crystal & symmetry & functional & estimated E$_{gap}$ [eV] \\
\hline
Ir3Be2Al & C2 & ML-hybrid DFT (HSE06) & 0.00 \\